Estimates, from a fitted model

ML-estimated band gap E_g [electronvolts]:
AgSn0.92Sb0.08Se2 | 0.80
Ga4PbS3 | 1.33
Zn3CoGe3SbAs6 | 0.87
Ga0.9Sb1.1Te0.15 | 0.61
RbAlW3Se6S2 | 1.11
BCuTeO | 1.92
ZnHg3Se2Br4 | 2.17
Fe0.2Al1.8CuCl8 | 2.90
Ga0.32Sb1.68Se3 | 1.03
Ca2SiSe4 | 2.82
ZnIn2Se1.88Te2.12 | 1.57
BaCdTe2 | 1.80
CsBSe2 | 2.87
KAlCd2Se4 (I-42m) | 2.40
Ta2Ag0.2Li0.8AsS10 | 1.72
Tl2Sn3CdS8 | 1.93